Machine-learning estimates, not calculations

| crystal | theory | remark | ideal work of separation [J/m2] |
|---|---|---|---|
| InGaO3(0001) with an Ag2SiS3(10-1) overlayer | ML-predicted r2SCAN+rVV10 | - | 0.78 |
| SiC(100) (F-43m) with a V2B3(010) overlayer | ML-predicted r2SCAN+rVV10 | this method failed a lab check: work of separation | 5.8 |
| CaO(001) (rock salt structure) with a Sr(111) overlayer | ML-predicted r2SCAN+rVV10 | this method failed a lab check: a work of adhesion's change between two substrates | 0.36 |
| NiF2(110) with a ZnSe2(100) overlayer | ML-predicted r2SCAN+rVV10 | - | 0.48 |
| P4/mbm Hf3Si2(111) on Im-3m W(110) | ML-predicted r2SCAN+rVV10 | - | 4.71 |
| Im-3m Fe(110) on Cmce CoGe2(110) | ML-predicted r2SCAN+rVV10 | - | 3.7 |
| Ca3SnO(110) with a BaPd(010) overlayer | ML-predicted r2SCAN+rVV10 | this method failed a lab check: work of separation | 0.73 |
| P-6m2 WC(10-10) on Pm-3m RbCaF3(110) | ML-predicted r2SCAN+rVV10 | this method failed a lab check: work of separation | 0.56 |
| ZnF2(100) with a CoSi2(110) overlayer | ML-predicted r2SCAN+rVV10 | this method failed a lab check: work of separation | 1.2 |
| Au(001) on SrMoO4(001) (scheelite structure) | ML-predicted r2SCAN+rVV10 | this method failed a lab check: a work of adhesion's change between two substrates | 0.55 |
| LaGa2(0001) with a NbRh3(111) overlayer | ML-predicted r2SCAN+rVV10 | - | 3.76 |
| Ca(111) on Mo2N(100) (anti-anatase structure) | ML-predicted r2SCAN+rVV10 | this method has passed no lab check, and failed one on pairs that react | 2.05 |
| Al(111) with a LaRu2(100) overlayer | ML-predicted r2SCAN+rVV10 | - | 3.62 |
| Li2CN2(101) with a rhombohedral GeTe(11-20) overlayer | ML-predicted r2SCAN+rVV10 | - | 0.32 |
| ScGe(010) with a TmIn3(110) overlayer | ML-predicted r2SCAN+rVV10 | - | 1.61 |
| CuAu(001) with a Ti2O(01-11) overlayer | ML-predicted r2SCAN+rVV10 | - | 3.09 |
| tetragonal BaTiO3(210) with a MoC(10-10) overlayer | ML-predicted r2SCAN+rVV10 | this method failed a lab check: work of separation | 1.64 |
| HfIr3(110) with a NdGa2(10-12) overlayer | ML-predicted r2SCAN+rVV10 | - | 4.34 |
| P41212 Ti5Si4(101) on P4/mbm Mo3B2(100) | ML-predicted r2SCAN+rVV10 | - | 4.92 |
| TiTc(110) with a Zr3Si(100) overlayer | ML-predicted r2SCAN+rVV10 | - | 3.81 |
| Co2MnSi(111) with an YbIn(111) overlayer | ML-predicted r2SCAN+rVV10 | - | 3.14 |
| cubic GaN(110) with a Pd4Se(100) overlayer | ML-predicted r2SCAN+rVV10 | this method failed a lab check: work of separation | 2.34 |
| Pd(100) with a MoC(10-11) overlayer | ML-predicted r2SCAN+rVV10 | - | 4.42 |
| P63/mmc Na3P(0001) on Fd-3m C(111) | ML-predicted r2SCAN+rVV10 | - | 1.33 |
| PdGa(110) with a Nb3Se4(10-10) overlayer | ML-predicted r2SCAN+rVV10 | - | 1.55 |
| NiSb2(101) with a TiAlN2(001) [rock salt (100)] overlayer | ML-predicted r2SCAN+rVV10 | - | 1.73 |
| W2B(101) (CuAl2 structure) with a Zn(0001) overlayer | ML-predicted r2SCAN+rVV10 | this method has passed no lab check, and failed one on pairs that react | 3.18 |
| InS(010) with a SiC2N4(111) overlayer | ML-predicted r2SCAN+rVV10 | - | 0.92 |
| TaN-ended TaN(11−21) (ε-TaN structure) with a K(110) overlayer | ML-predicted r2SCAN+rVV10 | this method has passed no lab check, and failed one on pairs that react | 1 |
| FeNi3(100) with a ZrB2(11-20) overlayer | ML-predicted r2SCAN+rVV10 | - | 4.1 |
| Pnma TaVO5(100) on P42/mnm TiO2(101) | ML-predicted r2SCAN+rVV10 | - | 0.5 |
| MoC(10−10) (tungsten carbide structure) with an Al(111) overlayer | ML-predicted r2SCAN+rVV10 | this method has passed no lab check, and failed one on pairs that react | 3.37 |